Machine-learning estimates, not calculations

According to surrogate r²SCAN+rVV10, a film of fcc Co(100) on V$_3$Si(100) has a work of separation of 4.57 J/m^2.

According to surrogate r²SCAN+rVV10, tantalum diarsenide (20-1) grown on potassium tetrachloroplatinate (001) (remark: this method failed a lab check: work of separation) has a work of separation of 0.23 J/m^2.

At the surrogate r²SCAN+rVV10 level, a film of Al(111) on PrH$_2$(111) shows a work of separation of 1.36 J/m^2.

According to surrogate r²SCAN+rVV10, a film of Cs$_2$HgO$_2$(110) on Li$_2$Te(111) has a work of separation of 0.67 J/m^2.

At the surrogate r²SCAN+rVV10 level, R-3m LaCuO2(11-20) on P63/mmc GaS(0001) shows a work of separation of 0.35 J/m^2.

According to surrogate r²SCAN+rVV10, a film of Ni(111) on SiC$_2$N$_4$(100) (remark: this method failed a lab check: work of separation) has a work of separation of 0.96 J/m^2.

At the surrogate r²SCAN+rVV10 level, a film of PtCoO$_2$(0001) on fcc Co(100) shows a work of separation of 5.92 J/m^2.

At the surrogate r²SCAN+rVV10 level, a film of Cu$_2$GeTe$_3$(010) on YB$_2$(10$\bar{1}$0) shows a work of separation of 2.04 J/m^2.

According to surrogate r²SCAN+rVV10, Zn(0001)/corundum-type Al$_2$O$_3$(11$\bar{2}$0) (remark: this method failed a lab check: a work of adhesion's change between two substrates) has a work of separation of 0.67 J/m^2.

According to surrogate r²SCAN+rVV10, Re(0001)/YB$_2$(10$\bar{1}$1) (remark: this method has passed no lab check, and failed one on pairs that react) has a work of separation of 3.91 J/m^2.

At the surrogate r²SCAN+rVV10 level, a film of YbSi$_2$(10$\bar{1}$1) on SrHg(111) shows a work of separation of 1.24 J/m^2.

According to surrogate r²SCAN+rVV10, P4132 Ta3Al2C(100) on P4/nmm BaHCl(001) (remark: this method failed a lab check: work of separation) has a work of separation of 0.66 J/m^2.

At the surrogate r²SCAN+rVV10 level, a film of BaPd(010) on YPt$_2$(110) shows a work of separation of 1.94 J/m^2.

According to surrogate r²SCAN+rVV10, Fm-3m Al(110) on F-43m TaRuSb(100) (remark: this method failed a lab check: work of separation) has a work of separation of 2.51 J/m^2.

At the surrogate r²SCAN+rVV10 level, F-43m CdS(111)B on P-62m CaAgAs(10-10) shows a work of separation of 1.38 J/m^2.

According to surrogate r²SCAN+rVV10, Al(001)/MgCO$_3$(10$\bar{1}$4) (remark: this method failed a lab check: a work of adhesion's change between two substrates) has a work of separation of 0.34 J/m^2.